Machine-learning estimates, not calculations

o-HfO2 (Pca21), complex of a lanthanum atom occupying a hafnium site and a molybdenum atom occupying a hafnium site by surrogate HSE06 -> binding energy (positive if they attract) (La_Hf(-1) + Mo_Hf(-6) → La_Hf–Mo_Hf(-7)) -0.39 eV
zinc-blende SiGe (F-43m), complex of interstitial Fe and a Li_i interstitial, an ordered alloy by ML-estimated HSE06 -> neutral binding energy 0.19 eV
zinc-blende GaAs, C on Ga's site next to interstitial Fe by estimated HSE06 -> binding energy of the pair in charge state 0 0.73 eV
wurtzite AlN, Be_Al-C_i complex by ML-HSE06 -> binding energy (positive if they attract) (Be_Al(-1) + C_i(-2) → Be_Al–C_i(-3)) -0.6 eV
α-quartz SiO2, Fe-on-Si substitution next to one As atom in place of a host Si atom by ML-predicted HSE06 -> binding energy (Fermi level at the valence band's top) -0.69 eV
α-Al2O3 (R-3c), Sn at a site normally held by Al immediately neighbouring B occupying one Al site by ML-estimated HSE06 -> pair binding energy (B_Al(-2) + Sn_Al(-1) → B_Al–Sn_Al(-3)) 0.86 eV
4H-SiC (P63mc), complex of substitutional Cl on the C site and La occupying one Si site at nearest-neighbour separation by surrogate HSE06 -> energy lowering upon pairing, Cl_C(0) + La_Si(-1) → Cl_C–La_Si(-1) 1.21 eV
wurtzite GaN, W on the Ga sublattice as a nearest neighbour of Cd at a site normally held by Ga by estimated HSE06 -> energy released by the reaction Cd_Ga(-1) + W_Ga(+1) → Cd_Ga–W_Ga(0) 0.64 eV